Estimates, from a fitted model

# ML-estimated melting temperature [K]; ML-estimated atomic volume [Å³]; ML-estimated formation enthalpy [eV/atom]
PrBeP3 is 1603 18.15 -0.9
LaRb3O6 is 1104 19.89 -1.8
tetragonal PtCo8 (No. 139) is 1709 11.73 -0.05
OsF4 is 590 13.26 -1.7
Zr2Mn10Nb2Ge6C3 is 1721 13.17 -0.41
Cr6Mg7 is 1243 17.49 0.09
W2HfEu2 is 1659 24.8 0.07
SbIn2 is 498 27.0 -0.05